Machine-learning estimates for known or invented materials.

Task: estimate the ML-DFT (r2SCAN) result for BiTb₄P₃ [P6₃/mmc].
Answer: C12 49 GPa

Q: What does ML-r2SCAN+rVV10 give for trigonal Ge₂As₂Te₅(0001) covered by cubic Ni₃Ge(100)?
A: The interface dipole Δ is 0.70 eV.

Q: What does ML-DFT (r2SCAN) give for Ca8IrRh2 [Cm]?
A: The atomic volume is 28.6 Å³ per atom.

Q: What does ML-DFT (r2SCAN) give for Na₂NpF₈ [I4/mmm]?
A: The Poisson's ratio is 0.322.

Task: estimate the ML-r2SCAN+SOC result for Sr₂Ca₆CdO₉ [Pmm2].
Answer: conduction-band spin-splitting coefficient α 0.0647 eV Å

Task: estimate the ML-r2SCAN+rVV10 result for Tl₂CsNbS₄ [Fddd].
Answer: hole DOS mass m_dh 1.95 m_0

Q: What does ML-r2SCAN shifted to the HSE06 gap give for Sr₃LaCrO₆ [R3̄c]?
A: The refractive index along the c axis at 589 nm is 2.08.

Task: estimate the ML-DFT (r2SCAN) result for Ca₃Ag₅ [P6̄2m].
Answer: interband part of Im ε(ω) at a photon energy of 5 eV 3.63

Q: What does ML-r2SCAN+rVV10 give for Cu₂ScMnSe₄ [I4̄2m]?
A: The lightness in the CIE L*a*b* color space is 53.9.

Task: estimate the ML-DFT (r2SCAN) result for CaSbGa₆ [P4/mmm].
Answer: N(E_F) 0.274 per eV per atom

Q: What does ML-DFT (r2SCAN) give for Ga2TiCr [Pm]?
A: The interband part of Im ε(ω) at a photon energy of 1.25 eV is 27.6.

Task: estimate the ML-r2SCAN+U result for CrCo₃Cu₃GaO₁₂ [Cmcm].
Answer: magnetic polarization J 0.034 T